Rough figures, taken from calculations and perturbed at random

When a complex of a Ga atom occupying a Si site and Ge substituting for Si in 4H-SiC is calculated with approximate HSE06, the defect-pair binding energy for Ga_Si(-1) + Ge_Si(0) → Ga_Si–Ge_Si(-1) is -0.29 eV.